Estimated by a model fitted to DFT

With ML-estimated r²SCAN+rVV10, we obtain for P6/mmm CoSn(20-21) on P63/mmc Sm(0001) a work of separation of 2.9 J/m².
With ML-estimated r²SCAN+rVV10, we obtain for Pm-3m TiRe(100) on Pm-3m NiAl(110) a work of separation of 4.2 J/m².
Calculations on Y$_{3}$Ge$_{5}$(011) on top of YPd$_{3}$(100) with ML-estimated r²SCAN+rVV10 yield a work of separation of 3.3 J/m².
Calculations on Zr$_{3}$AlN(021) on top of Re(10$\bar{1}$0) with ML-estimated r²SCAN+rVV10 yield a work of separation of 4.6 J/m².
Calculations on Pmn21 WTe2(001) on P42/mnm MoO2(101) with ML-estimated r²SCAN+rVV10 yield a work of separation of 0.6 J/m².
Calculations on Ir$_{3}$Ge$_{7}$(100) on top of Ti$_{3}$InN(100) with ML-estimated r²SCAN+rVV10 yield a work of separation of 3.1 J/m².
Calculations on SiO$_{2}$(100) (I$\bar{4}$2d) on top of Sr$_{3}$GeO(100) with ML-estimated r²SCAN+rVV10 yield a work of separation of 2.6 J/m².
With ML-estimated r²SCAN+rVV10, we obtain for V(110) on top of WO$_{3}$(001) (remark: this method failed a lab check: work of separation) a work of separation of 2.3 J/m².
With ML-estimated r²SCAN+rVV10, we obtain for P6222 NbSi2(0001) on Fm-3m Rb2S(111) (remark: this method failed a lab check: work of separation) a work of separation of 0.5 J/m².
With ML-estimated r²SCAN+rVV10, we obtain for CoSi(100) on top of Zr$_{2}$N$_{2}$S(0001) (remark: this method failed a lab check: work of separation) a work of separation of 2.1 J/m².
Calculations on PrPt$_{2}$(110) on top of CaTiO$_{3}$(010) with ML-estimated r²SCAN+rVV10 (remark: this method failed a lab check: work of separation) yield a work of separation of 2.3 J/m².
With ML-estimated r²SCAN+rVV10, we obtain for W$_{2}$B(001) on top of AlAs(110) (remark: this method failed a lab check: work of separation) a work of separation of 2.9 J/m².
Calculations on Im-3m V(100) on P4/mmm NbRu(110) with ML-estimated r²SCAN+rVV10 yield a work of separation of 4.9 J/m².
Calculations on Co$_{2}$AlSi$_{2}$(0001) on top of CaCd$_{2}$P$_{2}$(10$\bar{1}$1) with ML-estimated r²SCAN+rVV10 (remark: this method failed a lab check: work of separation) yield a work of separation of 1 J/m².
With ML-estimated r²SCAN+rVV10, we obtain for Pt(100) on top of Ge(100) (remark: this method failed a lab check: work of separation) a work of separation of 4.4 J/m².
Calculations on Pm-3m ScAl3(100) on I4/m Ga2Te5(121) with ML-estimated r²SCAN+rVV10 (remark: this method failed a lab check: work of separation) yield a work of separation of 1.5 J/m².